These calculated values have been blurred a little, so none is exact

CdTe, complex of the H interstitial and a Cl atom occupying a Te lattice site
functional: approximate DFT-HSE06
binding energy of the complex for neutral defects (positive if bound): 1.73 eV